Estimates, from a fitted model

Columns: ML-estimated forbidden gap [eV]; ML-estimated rigidity modulus [gigapascals]; ML-estimated characteristic Debye temperature [kelvin]; ML-estimated mean atomic volume [Å³]; ML-estimated bulk modulus [gigapascals]
Mg0.99Ca0.01S: 5.4 53 540 17.72 75
P21/m Ba2O2S2Si: 4.6 25.3 270 21.2 50
Mn0.1Zn1.9SbN3: 1.6 65 450 13.08 140
CsNb3OsSe2O14: 2.4 34.0 310 15.19 55
Tb2Te2O7: 3.6 40.6 320 14.81 90
Sb2SeNF11: 3.8 8.3 180 15.86 15
BaCoClF: 2.3 22.4 240 20.5 48
Hg0.8Mg0.2Cr2Se4: 0.78 25.7 210 22.0 77